Q: What does ML-r2SCAN+rVV10 give for Fm-3m Al(100) on Pnma Ni2Ge(100)?
A: The work function difference (Al minus Ni2Ge) is -0.38 eV.

Q: What does ML-r2SCAN+rVV10 give for a Mn2Au(001) [I4/mmm]/Ru2Si3(10-12) [P63/mmc] stack?
A: The work function difference (Mn2Au minus Ru2Si3) is -0.68 eV.

Task: estimate the ML-r2SCAN+rVV10 result for P-6m2 TaN(10-10) on Im-3m K(110), fit 3.
Answer: work function difference (TaN minus K) 3.03 eV

Task: estimate the ML-r2SCAN+rVV10 result for a ScS(100) [Fm-3m]/PtSn2(111) [Fm-3m] stack.
Answer: work function difference (ScS minus PtSn2) -1.54 eV

Q: What does ML-r2SCAN+rVV10 give for Cmcm YGe3(010) on Fd-3m LaRu2(111)?
A: The work function difference (YGe3 minus LaRu2) is 2.34 eV.

Task: estimate the ML-r2SCAN+rVV10 result for a Ti2GaN(0001) [P63/mmc]/Pd3Sn(111) [Pm-3m] stack.
Answer: work function difference (Ti2GaN minus Pd3Sn) 0.13 eV

Q: What does ML-r2SCAN+rVV10 give for a CuAl2(110) [I4/mcm]/Ru(10-11) [P63/mmc] stack, fit 4?
A: The work function difference (CuAl2 minus Ru) is -0.57 eV.

Q: What does ML-r2SCAN+rVV10 give for a Ti5Si3(10-10) [P63/mcm]/Zr2Ni(211) [I4/mcm] stack?
A: The work function difference (Ti5Si3 minus Zr2Ni) is -0.07 eV.